{"compound": "BaTiO₃", "space_group": "R3m", "system": "substitutional Ta on the Ti site (TaTi)", "method": "ML-r2SCAN with HSE06 band edges", "remark": "further charges may be stable", "transition level ε(+/0) measured from the VBM [eV]": 3.57}
{"compound": "Li₂CaSiO₄", "space_group": "I4̄2m", "system": "substitutional Ir on the Li site (IrLi)", "method": "ML-r2SCAN with HSE06 band edges", "remark": "further charges may be stable", "transition level ε(+/0) measured from the VBM [eV]": 3.77}